Compound; Space group; Functional; Result
Rb2CeSi6P2Br2Cl6; P21/c; ML-r2SCAN+rVV10; formation energy from the elements -1.32 eV/atom
TiN(001) on Ta2O5(100) (B-type pentoxide structure); -; ML-r2SCAN+rVV10 with HSE06 band edges; n-type SBH 0.46 eV